Surrogate-model predictions

surrogate r2SCAN predicts that the Zr interstitial, q = +4 in Sc2O3 (bixbyite) has a long-range migration barrier of 2.38 eV.
ML-HSE06 gives vacancy-assisted Ba on Hf sites (with V_Hf) [-6] in HfO2 (polar orthorhombic) a rate-limiting migration barrier of 2.84 eV.
surrogate HSE06 predicts that the +3 state of W atom at an interstitial site in Y3Al5O12 [Ia-3d] (garnet) has a migration enthalpy of 1.61 eV.
ML-predicted r2SCAN predicts that the Sb_Ti–V_Ti complex in Ti [P63/mmc] (hcp) has a migration barrier of 0.73 eV.
ML-predicted HSE06 predicts that As_C bound to a nearest-neighbour C vacancy in the -1 charge state in SiC [P63mc] (4H) has a migration barrier of 3.97 eV.
estimated HSE06 predicts that Ru migration by the vacancy mechanism in C [Fd-3m] (diamond-cubic, on C's site, paired with a vacancy of C, charge +1) has a kinetic barrier to long-range diffusion of 7.87 eV.
ML-predicted r2SCAN gives Ag_Si + V_Si complex in fluorite-type CoSi2 a kinetic barrier to long-range diffusion of 1.88 eV.
ML-estimated r2SCAN predicts that the Cd_Ga-V_Ga pair in charge state -4 in zinc-blende GaP has a long-range migration barrier of 2.08 eV.
ML-r2SCAN gives Au interstitial in the +3 charge state in orthorhombic YF3 a migration barrier of 1.94 eV.
ML-predicted r2SCAN predicts that vacancy-mediated Ta_In (V_In partner) in the -1 charge state in bixbyite In2O3 has a kinetic barrier to long-range diffusion of 3.14 eV.
estimated HSE06 predicts that Li on Ga moving with a neighbouring V_Ga, q = -5 in wurtzite GaN has a migration energy of 1.97 eV.
ML-r2SCAN predicts that the Ti_Zn-V_Zn pair carrying total charge -2 in ZnO [P63mc] (wurtzite) has an energy barrier for diffusion (excluding formation) of 1.36 eV.
ML-predicted r2SCAN predicts that migration of interstitial Ge in GaSb [F-43m] (zinc-blende, charge 0) has a diffusion barrier of 0.52 eV.
surrogate HSE06 predicts that As in interstitial configuration with charge +3 in TiO2 (rutile) has a migration energy of 1.42 eV.
surrogate r2SCAN gives W migration by the interstitial mechanism in SnO2 [P42/mnm] (rutile, charge +1) an activation energy for migration of 1.23 eV.
ML-r2SCAN predicts that Pd on interstitial sites in charge state +1 in MgO [Fm-3m] (rock-salt) has a diffusion barrier of 0.42 eV.
estimated r2SCAN gives B(Si) diffusing via V(Si) in the -2 charge state in silicon an energy barrier for diffusion (excluding formation) of 2.16 eV.
ML-estimated HSE06 predicts that Fe migration by the vacancy mechanism in ZnTe [F-43m] (zinc-blende, on Zn's site, paired with a vacancy of Zn, charge -2) has a migration barrier of 1.31 eV.
ML-estimated r2SCAN gives the Na_Ti–V_Ti complex in TiN (rock-salt) a migration barrier of 3.53 eV.
ML-predicted r2SCAN gives the Co interstitial [+2] in Ga2O3 [C2/m] (β-phase) a migration barrier of 0.31 eV.
surrogate r2SCAN gives W interstitial with charge +6 in CdTe (zinc-blende) an energy barrier for diffusion (excluding formation) of 1.77 eV.
ML-estimated r2SCAN predicts that mobile interstitial Co in charge state +1 in quartz-type GeO2 has a kinetic barrier to long-range diffusion of 0.3 eV.
ML-predicted HSE06 gives K_i with charge +1 in BN (hexagonal) an energy barrier for diffusion (excluding formation) of 0.3 eV.
estimated HSE06 predicts that Zr_int^+2 in LiTaO3 (rhombohedral) has a migration energy of 2.27 eV.